Surrogate-model predictions for real and hypothetical materials

| Compound | Symmetry | System | Theory | E_vac − E_VBM [eV] |
|---|---|---|---|---|
| NaBTeO5 | P-1 | (100) surface | ML-DFT-r2SCAN | 6.8 |